Estimates for ideal, clean interfaces

Formula; Functional; Remark; W_sep [J m⁻²]
orthorhombic ZrSi₂(010) deposited on hexagonal WC(101̄1); ML-estimated r2SCAN+rVV10; -; 4.88
cubic AuZn(110) deposited on monoclinic HfSe₃(101̄); ML-estimated r2SCAN+rVV10; this method failed a lab check: work of separation; 0.94
tetragonal Ta₂Ni(110) deposited on hexagonal WSe₂(0001); ML-estimated r2SCAN+rVV10; this method failed a lab check: work of separation; 1.44
Fd-3m LuIr2(110) on P2/c InNbO4(010); ML-estimated r2SCAN+rVV10; this method failed a lab check: work of separation; 2.08
Mg(0001) on Ta-ended TaN(0001) (tungsten carbide type); ML-estimated r2SCAN+rVV10; this method has passed no lab check, and failed one on pairs that react; 2.94
cubic BeTe(110) deposited on InSe(0001) (P6̄m2); ML-estimated r2SCAN+rVV10; -; 0.17
tetragonal Ba₂HfS₄(001) deposited on tetragonal Cu₂ZnSnS₄(001); ML-estimated r2SCAN+rVV10; -; 0.73
Pm-3m SrMg(100) on Fd-3m YRh2(100); ML-estimated r2SCAN+rVV10; -; 2.74
Im-3m Fe(110) on P42/mnm IrO2(110); ML-estimated r2SCAN+rVV10; -; 3.39
Fe(110) on N-ended ε-Fe2N-type Ta₂N(0001); ML-estimated r2SCAN+rVV10; this method has passed no lab check, and failed one on pairs that react; 3.34
Fm-3m Pb(100) on P6/mmm YB2(10-10); ML-estimated r2SCAN+rVV10; -; 2
orthorhombic Ta₅B₆(010) deposited on rhombohedral Ca₂AsI(101̄4); ML-estimated r2SCAN+rVV10; this method failed a lab check: work of separation; 1.38
AgMg(110) on δ-MoN-type MoN(0001); ML-estimated r2SCAN+rVV10; this method has passed no lab check, and failed one on pairs that react; 2.61
NiAl(110) on BaO(110) (rock salt structure); ML-estimated r2SCAN+rVV10; this method failed a lab check: a work of adhesion's change between two substrates; 1.32
tetragonal Pd₄Se(100) deposited on trigonal BaSb₂O₆(101̄2); ML-estimated r2SCAN+rVV10; this method failed a lab check: work of separation; 1.63
I4/mmm PbF4(001) on Fm-3m MgSe(100); ML-estimated r2SCAN+rVV10; -; 1.05
Fm-3m CeO2(111) on Pmn21 Cu2MgSiSe4(010); ML-estimated r2SCAN+rVV10; -; 0.7
tetragonal HfSiS(001) deposited on cubic Au(111); ML-estimated r2SCAN+rVV10; -; 0.76
Zr(0001) on wurtzite-type BeO(101̄0); ML-estimated r2SCAN+rVV10; this method failed a lab check: a work of adhesion's change between two substrates; 1.24
P-3m1 SrMg2Sb2(0001) on C2/c Ta2O5(100); ML-estimated r2SCAN+rVV10; -; 0.75
tetragonal TiSb₂(112) deposited on tetragonal Mo₂N(101); ML-estimated r2SCAN+rVV10; -; 3.12
orthorhombic Ir₃Si₄(100) deposited on rhombohedral MoB₂(011̄2); ML-estimated r2SCAN+rVV10; -; 3.67
P4/mmm NbIr(100) on F-43m CdS(110); ML-estimated r2SCAN+rVV10; this method failed a lab check: work of separation; 2.12
hexagonal WS₂(0001) deposited on cubic CdF₂(111); ML-estimated r2SCAN+rVV10; -; 0.27
I4/mmm TiAl3(101) on I4/mcm Nb5Ge3(110); ML-estimated r2SCAN+rVV10; -; 4.08
cubic TiTc(100) deposited on tetragonal FePt(001); ML-estimated r2SCAN+rVV10; -; 4.98
hexagonal Ti₃AlC₂(0001) deposited on monoclinic Zn₂V₂O₇(110); ML-estimated r2SCAN+rVV10; this method failed a lab check: work of separation; 4.29
orthorhombic Nb₅B₆(010) deposited on orthorhombic Co₂Si(101); ML-estimated r2SCAN+rVV10; -; 5.17
Sn(100) on Sr-ended orthorhombic perovskite-type SrZrO₃(010); ML-estimated r2SCAN+rVV10; this method failed a lab check: a work of adhesion's change between two substrates; 0.73
rhombohedral LiPb(112̄0) deposited on hexagonal Cr₂AlC(0001); ML-estimated r2SCAN+rVV10; -; 2.6
orthorhombic Hf₃AlN(010) deposited on tetragonal W₂B(101); ML-estimated r2SCAN+rVV10; -; 4.96
trigonal Sc₂C(0001) deposited on rhombohedral RbErO₂(0001); ML-estimated r2SCAN+rVV10; this method failed a lab check: work of separation; 0.38